# ML estimates for real and hypothetical materials

[ML-r2SCAN+rVV10] Ca2PI(0001)/BaAl2O4(0001) stack (remark: this method failed a lab check): W_sep = 0.27 J/m²
[ML-r2SCAN+rVV10] Sr(10-10)/Ba2MgWO6(111) stack (remark: this method failed a lab check): W_sep = 1.51 J/m²
[ML-r2SCAN+rVV10] F-43m AlSb(100) on P42/mnm RuO2(110) (remark: this method failed a lab check): W_sep = 2.49 J/m²
[ML-r2SCAN+rVV10] cubic C(100)/YN(100) stack (remark: this method failed a lab check): W_sep = 1.56 J/m²